Estimates from a network trained on simulations for known or invented materials (not simulated directly):

Si₀.₇₃Al₀.₂₇O₁.₀₉N₀.₅₁ glass; ML-DFT-r2SCAN (remark: a learned potential made the glass); static dielectric constant ε_0: 6.40